Task: estimate the ML-r2SCAN result for intermetallic BiZn₃ (Pm3̄m, no. 221).
Answer: orientation-averaged linear expansion coefficient α(300 K) 27.1 10⁻⁶/K